# Learned estimates of DFT results for real and hypothetical materials (not first-principles results)

When KAgPaTe3 (space group C2) is calculated with ML-hybrid DFT (HSE06), the predicted electronic band gap is 1.9 eV. When cubic Cs$_{6}$Rb$_{2}$Ag (space group Fm$\bar{3}$m, no. 225) is calculated with ML-r²SCAN+rVV10, the predicted electronic band gap is 0.0 eV. We ran ML-HSE06 + SOC on an aluminum arsenide/AlGaAs (Al fraction 0.4375) heterostructure (substrate: Ge(110)) (remark: this method failed a lab check) and found that its VBO (AlAs − Al$_{0.4375}$Ga$_{0.5625}$As) is -0.3 eV. We ran ML-r²SCAN on a learned potential's paths on vacancy-mediated Zn self-diffusion in cubic Zr$_{3}$Zn$_{3}$Gd (space group Fd$\bar{3}$m, no. 227) (path: the easiest) and found that its migration barrier E$_{m}$ is 0.8 eV. When a (110)-oriented surface of cubic nickel(II) sulfide (NiS) (space group Fm$\bar{3}$m, no. 225) is calculated with an ML model of the study of adsorption in HSE06+D4 (starting from r²SCAN's structures), the E$_{ads}$(O) from HSE06+D4 is 1.6 eV. We ran ML-hybrid DFT (HSE06) on triclinic Ag$_{2}$Br$_{3}$N$_{3}$O$_{16}$ (space group P$\bar{1}$, no. 2) and found that its predicted electronic band gap is 3.5 eV. When tetragonal Ga$_{2}$Cu$_{10}$AgAu$_{11}$ (space group P4mm, no. 99) is calculated with ML-DFT (r2SCAN), the bulk modulus K is 148 GPa. When melt-quenched amorphous P$_{0.52}$Si$_{0.48}$O$_{x}$N$_{y}$ (N/(N+O) = 0.5) is calculated with ML-r²SCAN with HSE06's shift (remark: a learned potential made the glass; this method failed a lab check), the predicted Tauc bandgap E$_{g}$ is 5.2 eV. When amorphous SiO2/HfO2 with an oxide layer of 75% Be and 25% Tc is calculated with ML-DFT (r2SCAN) (remark: a learned potential made the glass; this method failed a lab check; the HfO2 is largely crystalline), the V$_{th}$ shift is 0.00 V. When monoclinic AlGa$_{3}$N$_{4}$(010) [wurtzite (11-20)]/rhombohedral RbTbSe$_{2}$(11$\bar{2}$0), lattice match 4 is calculated with ML-r²SCAN+rVV10 with HSE06 band edges (remark: 4f levels left out), the VBO (AlGa$_{3}$N$_{4}$ − RbTbSe$_{2}$) is -0.9 eV. We ran ML-r²SCAN, quasi-harmonic to first order on tetragonal praseodymium phosphate (PrPO$_{4}$) (space group I4$_{1}$/amd, no. 141) and found that its direction-averaged linear expansion coefficient α$_{L}$(300 K) computed with the r2SCAN functional is 4 10⁻⁶/K. We ran ML-DFT (r2SCAN) on monoclinic Pb$_{3}$Cu$_{3}$(PO$_{4}$)$_{4}$ (space group C2/c, no. 15) and found that its m$_{e}$* is 23 m_e.